Sc₂HfP₂ (No. 127) by ML-DFT-r2SCAN → plasma frequency ωp 2.85 eV
Hg₃Nb₁₃N₁₂ (No. 187) by ML-DFT-r2SCAN → plasma frequency ωp 2.92 eV
HfMg₂ScSi₄Ag₄ (No. 139) by ML-DFT-r2SCAN → plasma frequency ωp 3.69 eV
Nb₂IrAu (No. 26) by ML-DFT-r2SCAN → plasma frequency ωp 4.40 eV
PtAg₂Au (No. 12) by ML-DFT-r2SCAN → plasma frequency ωp 6.71 eV
Ba₂Pd₆OSb (No. 166) by ML-DFT-r2SCAN → plasma frequency ωp 2.29 eV
Th₂Au₃ (No. 13) by ML-DFT-r2SCAN → plasma frequency ωp 2.95 eV
Y₃Mg₃Pd₂Pt (No. 189) by ML-DFT-r2SCAN → plasma frequency ωp 3.44 eV
Ir₄Ga₂Mo (No. 36) by ML-DFT-r2SCAN → plasma frequency ωp 3.04 eV
Sr₃Pt₂ (No. 12) by ML-DFT-r2SCAN → unscreened plasma frequency ωp from the r²SCAN functional 2.40 eV
Cr₅MnIr₆ (No. 71) by ML-DFT-r2SCAN → plasma frequency ωp 3.86 eV
Ag₂Ga₃ (No. 43) by ML-DFT-r2SCAN → plasma frequency ωp 5.96 eV
Cu9ZnAl2 (P4/mmm) by ML-r2SCAN, from the Fermi surface → direction-averaged plasma frequency 8.20 eV
Ca₃Ag₄Sn₄ (No. 71) by ML-DFT-r2SCAN → plasma frequency ωp 3.96 eV
Sc4Ti2VRe2N3 (Amm2) by ML-DFT-r2SCAN → plasma frequency ωp 2.64 eV
TiAl₂Ra (No. 107) by ML-DFT-r2SCAN → plasma frequency ωp 2.22 eV
ZrTaV (No. 74) by ML-DFT-r2SCAN → plasma frequency ωp 2.93 eV
MgZr₈ (No. 10) by ML-DFT-r2SCAN → plasma frequency ωp 2.35 eV
La₂ZrRh₄Sb₃ (No. 115) by ML-DFT-r2SCAN → plasma frequency ωp 2.35 eV
Pt₃CuAg₂ (No. 166) by ML-DFT-r2SCAN → plasma frequency ωp 6.21 eV
Ti₄Al₅V₆S₅ (No. 12) by ML-r2SCAN, from the Fermi surface → direction-averaged plasma frequency 1.88 eV
Al₃Cu₇Sb₂Pt₁₆Rh₆ (No. 160) by ML-DFT-r2SCAN → plasma frequency ωp 3.44 eV
SrFe₂Sn₂ (No. 59) by ML-DFT-r2SCAN → plasma frequency ωp 2.16 eV
Ca₂Ho₂Bi₃Sb₃ (No. 38) by ML-DFT-r2SCAN → plasma frequency ωp 3.88 eV
Ni₃Sb₉Rh₃O (No. 164) by ML-DFT-r2SCAN → plasma frequency ωp 3.34 eV
Ta2TeB (P63/mmc) by ML-DFT-r2SCAN → plasma frequency ωp 4.51 eV
V₂NbFe₅Ta₂ (No. 127) by ML-DFT-r2SCAN → plasma frequency ωp 3.20 eV
Ti₂IrAg₂ (No. 139) by ML-DFT-r2SCAN → plasma frequency ωp 3.60 eV
Y₄PtMg₃ (No. 25) by ML-DFT-r2SCAN → plasma frequency ωp 2.86 eV
Zn5InSiNi (P4/mmm) by ML-DFT-r2SCAN → plasma frequency ωp 6.49 eV
Y₃O₂Bi (No. 194) by ML-DFT-r2SCAN → plasma frequency ωp 3.25 eV
SrAgAl (No. 187) by ML-DFT-r2SCAN → plasma frequency ωp 5.27 eV